Surrogate-model predictions

Within ML-predicted r2SCAN, Mo on interstitial sites carrying total charge +3 in SiC (4H) is found to have an energy barrier for diffusion (excluding formation) of 2.93 eV.

Within surrogate HSE06, Be substituting for Zr next to an extra, interstitial F atom in Hf0.5Zr0.5O2 in hafnia's polar orthorhombic form, with Hf and Zr in alternate (001) planes is found to have a binding energy (Fermi level at the conduction band's bottom) of 0.23 eV.

Within surrogate HSE06, hafnium in place of one gallium atom paired with silicon replacing an oxygen atom in monoclinic Ga2O3 is found to have a complex binding energy with E_F at mid-gap of -1.14 eV.

Within ML-predicted HSE06, a single Ba atom replacing Al adjacent to the Li_i defect in sapphire (Al2O3) is found to have a binding energy of the pair in charge state -2 of 0.36 eV.

Cl on F's site next to Cl on F's site in fluorite CaF2 was studied in ML-predicted HSE06, where its complex binding energy, Cl_F(0) + Cl_F(0) → Cl_F–Cl_F(0) equals 0.58 eV.

Within estimated HSE06, the Mo_B-Sb_B complex in bulk hexagonal BN is found to have a binding energy (positive if they attract) (Mo_B(-1) + Sb_B(-1) → Mo_B–Sb_B(-2)) of 1.03 eV.

Fe occupying one Ga site with an interstitial Na atom as its nearest neighbour in zinc-blende GaAs was studied in ML-HSE06, where its binding energy for E_F pinned at the valence band's top equals 0.15 eV.

Substitutional N on the Se site immediately neighbouring Ge occupying one Zn site in zinc-blende ZnSe was studied in surrogate HSE06, where its binding energy, neutral complex from neutral partners equals 2.11 eV.

As on N's site next to Na on Al's site in wurtzite AlN was studied in ML-predicted HSE06, where its complex binding energy, As_N(+2) + Na_Al(+1) → As_N–Na_Al(+3) equals 4.35 eV.

A nearest-neighbor pair of a V_Ge vacancy and lithium in place of one germanium atom in rutile GeO2 was studied in surrogate HSE06, where its neutral-state association energy equals 1.97 eV.

Within ML-predicted HSE06, the nearest-neighbour pair of the C_i defect and the Mo_W substitutional defect in 2H-WS2 in P63/mmc is found to have a binding energy (positive if they attract) (Mo_W(0) + C_i(-1) → Mo_W–C_i(-1)) of 0.3 eV.

Within ML-estimated r2SCAN, N_int carrying total charge -1 in ZnO (wurtzite) is found to have a kinetic barrier to long-range diffusion of 1.56 eV.

Within surrogate HSE06, N at an O site beside a Fe atom occupying a Zr site in monoclinic ZrO2 in P21/c is found to have a complex binding energy for total charge +1 of 1.32 eV.

Within ML-HSE06, Be on Ga's site next to Be on In's site in crystalline InGaZnO4, with Ga and Zn ordered in rows (remark: shallow levels aren't counted) is found to have a ε(-1/-2) measured down from the conduction band edge of 1.71 eV.

Na substituting for Sc paired with substitutional Na on the Sc sublattice in bixbyite Sc2O3 was studied in surrogate HSE06 (remark: shallow levels aren't counted), where its -1/-2 thermodynamic level (from VBM) equals 1.33 eV.

Within surrogate r2SCAN, In_Pt–V_Pt pair in Pt (fcc) is found to have an activation energy for migration of 1.64 eV.